Machine-learning estimates, not calculations

Task: estimate the estimated HSE06 result for a N_O substitution beside substitutional In on the Hf sublattice in HfO2 (Pca21).
Answer: fixed-charge binding energy for In_Hf(-1) + N_O(0) → In_Hf–N_O(-1) 0.13 eV

Task: estimate the ML-predicted HSE06 result for arsenic in place of one silicon atom paired with germanium at a silicon site in 3C-SiC.
Answer: binding energy when E_F lies at mid-gap -0.05 eV

Task: estimate the ML-HSE06 result for a lutetium atom occupying a silicon site beside substitutional iron on the silicon sublattice in α-quartz SiO2 (P3221).
Answer: binding energy of the complex formed via Fe_Si(+1) + Lu_Si(0) → Fe_Si–Lu_Si(+1) 0.94 eV